ML-r2SCAN meta-GGA gives Ba2Sn4ZnGa3 (P-4m2) a width of the photon-energy range with hyperbolic dispersion of 0.405 eV.

ML-r2SCAN meta-GGA gives SrScPt2Cu (I-4m2) a width of the photon-energy range with hyperbolic dispersion of 0.000 eV.

ML-r2SCAN meta-GGA predicts that Ca3GaAl3 (P-3) has a width of the photon-energy range with hyperbolic dispersion of 0.000 eV.

ML-r2SCAN meta-GGA predicts that CaAs2Sb (Pm) has a width of the photon-energy range with hyperbolic dispersion of 0.047 eV.

ML-r2SCAN meta-GGA predicts that Sc4ZrNi5 (P4/mmm) has a width of the photon-energy range with hyperbolic dispersion of 0.000 eV.

ML-r2SCAN meta-GGA predicts that LiVPt3Au3 (I4/mmm) has a width of the photon-energy range with hyperbolic dispersion of 0.000 eV.

ML-r2SCAN meta-GGA gives LaPt3Ga4 (P4/mmm) a width of the photon-energy range with hyperbolic dispersion of 0.000 eV.

ML-r2SCAN meta-GGA gives Sc3AlGa4Cu8Ag (Pm) a width of the photon-energy range with hyperbolic dispersion of 0.000 eV.